Machine-learning estimates, not calculations

According to ML-r2SCAN+rVV10, Y5Si3(0001) [P6_3/mcm]/LuPd(111) [Pm-3m] has an interface separation energy of 2.82 J m⁻².